Machine-learning estimates, not calculations

* h-BN (P63/mmc), Ga replacing a B atom next to a Mg atom occupying a B site: ML-predicted HSE06 (remark: shallow levels aren't counted) transition level above valence band (0/-1) 2.33 eV
* monoclinic HfO2, W-on-Hf substitution as a nearest neighbour of W occupying one Hf site: estimated HSE06 neutral-state association energy 0.17 eV
* silicon, Ag_Si-Pt_Si pair: ML-predicted HSE06 (remark: shallow levels aren't counted) ε(+1/0) − E_V 0.3 eV
* zircon, ZrSiO4, In substituting for Si directly beside Ca on the Si sublattice: surrogate HSE06 energy released by the reaction Ca_Si(+1) + In_Si(0) → Ca_Si–In_Si(+1) 0.56 eV
* monoclinic ZrO2 (P21/c), Cu on Zr's site next to interstitial Mn: estimated HSE06 complex binding energy for total charge 0 2.54 eV
* 4H-SiC (P63mc), Al atom occupying a Si site next to Sn replacing a C atom: estimated HSE06 binding energy (positive if they attract) (Al_Si(0) + Sn_C(+2) → Al_Si–Sn_C(+2)) 1.4 eV
* zincite (ZnO), substitutional In on the Zn site directly beside the Ni-on-Zn substitution: ML-predicted HSE06 binding energy (positive if they attract) (In_Zn(+1) + Ni_Zn(0) → In_Zn–Ni_Zn(+1)) -0.03 eV
* GaAs, substitutional F on the As sublattice diffusing with a As vacancy [+1], zinc-blende: ML-predicted HSE06 kinetic barrier to long-range diffusion 2.57 eV
* cassiterite (SnO2), nearest-neighbor pair of an extra, interstitial nickel atom and tantalum in place of one tin atom: estimated HSE06 binding energy associated with Ta_Sn(+1) + Ni_i(0) → Ta_Sn–Ni_i(+1) 0.17 eV
* θ-Al2O3, Sb-on-Al substitution in the first coordination shell of Ni at an interstitial site: estimated HSE06 complex binding energy, Sb_Al(+2) + Ni_i(+1) → Sb_Al–Ni_i(+3) -1.21 eV
* wurtzite GaN (P63mc), Nb on Ga's site next to interstitial vanadium (V, which isn't a vacancy): ML-HSE06 binding energy (positive if they attract) (Nb_Ga(+2) + vanadium_i(+2) → Nb_Ga–vanadium_i(+4)) -1.41 eV
* zinc-blende CdTe, complex of an Ag atom occupying a Cd site and substitutional F on the Te sublattice: estimated HSE06 binding energy with pair and constituents neutral 1.97 eV